Sc2Mo2O5(SeO3)2 (Pnma) | ML-DFT (r2SCAN) | hole mass 5.9 m_e